CuMn₂Y₂As₄O₁₂ in R-3, neutral Y monovacancy, Y-rich regime by ML-r²SCAN+U => defect formation enthalpy ΔH_f 9.18 eV